Formula; Symmetry; System; Method; Remark; Result
Cu2NiSn3S8; R-3m; -; ML-r²SCAN+rVV10; -; hole mass 1.33 mₑ
Ca(ClO3)2·H2O; C2/c, #15; -; ML-DFT (r2SCAN); -; average electron effective mass 2.58 mₑ
tantalum monoboride (101) covered by beryllium(0001); -; -; ML-r²SCAN+rVV10; this method failed a lab check; work of separation 3.65 J/m²
tantalum disilicide (10-10) contact to aluminum antimonide (110); -; -; ML-r²SCAN+rVV10 with HSE06 band edges; this method failed a lab check; barrier height ΦBn 1.06 eV
Lu5Si3 on Si(111), with segregated H; -; -; ML-DFT (r2SCAN); -; specific interface energy γi 0.58 J/m²
platinum (Pt); -; isolated Sc solute atom; ML-DFT (r2SCAN); -; dissolution energy from the elemental solute -4.37 eV
amorphous 40Sc2O3–38Al2O3–22Ta2O5 (mol%); -; -; ML-hybrid DFT (HSE06); a learned potential made the glass; predicted band gap including tail states 5.09 eV
monolayer PdS2 on Zn(0001); -; -; ML-r²SCAN+rVV10 with HSE06 band edges; this method failed a lab check; barrier height ΦBn 0.49 eV
ZrNH; Pmmn, #59; -; ML-hybrid DFT (HSE06); -; high-frequency dielectric constant ε∞ 8.0
Ba2CaH6; Cmce, #64; (150) surface plane; ML-DFT (r2SCAN); -; surface formation energy 0.45 J/m²
HfSnO3; Pbam, #55; Hf vacancy (V_{Hf}) diffusion, ion charge: 2, path: the easiest; ML-HSE06 on a learned potential's paths; -; migration barrier 2.76 eV
a-Nb0.6Si0.4O2.3/ML tungsten disulfide insulator-semiconductor interface; -; -; ML-r²SCAN with hybrid band edges; "a learned potential made the glass; this method failed a lab check"; ΔEc (Nb0.6Si0.4O2.3 relative to WS2) 0.22 eV
I4/mmm NbPd3(112) on Fm-3m BaF2(111); -; -; ML-r²SCAN+rVV10 with HSE06 band edges; this method failed a lab check; barrier height ΦBn 2.67 eV
nickel–zinc telluride (110) interface; -; -; ML-DFT (r2SCAN); -; specific interface energy γi 1.33 J/m²
RaBON; R3c, #161; -; ML-PBEsol+U; -; high-frequency dielectric constant ε∞ 3.83
Sc4AuS2; Cmcm, #63; -; ML-DFT (r2SCAN); -; formation energy from the elements -1.51 eV/atom
amorphous 25Al2O3–45SrO–16.2ZrO2–13.7MgO (mol%); -; -; ML-DFT (r2SCAN); a learned potential made the glass; dielectric constant κ (static) 11.8
Bi3AlMo2O12; C2/c, #15; vanadium at the Al position; ML-DD-RSH-CAM; further charges may be stable; charge-state transition level (0/−) referenced to the VBM 3.69 eV
SbAuSi3; I4mm, #107; neutral Au-site vacancy (V_{Au}), Au-rich; ML-DFT (r2SCAN); -; ΔEf 1.33 eV
BiCrTeO6; P312; Te vacancy, in the growth that favours it most; ML-r²SCAN with HSE06 band edges; further charges may be stable; formation energy ΔEf with the Fermi level at the center of the bandgap 5.57 eV
Ba2SnTe2Se2; P2_1/m, #11; -; ML-r²SCAN+rVV10; without LO-TO splitting; top zone-centre optical mode 242 1/cm
YMg2Sc3Zn3Ni3; Pmmm, #47; (011) surface plane; ML-DFT (r2SCAN); -; WF 3.40 eV
crystalline TiYC2 on amorphous ZrO2; -; -; ML-DFT (r2SCAN); a learned potential made the glass; unrelaxed work of adhesion 3.99 J/m²
cobalt disilicide (110)–ML h-BN interface; -; -; ML-r²SCAN+rVV10 with HSE06 band edges; this method failed a lab check; barrier height ΦBn 3.56 eV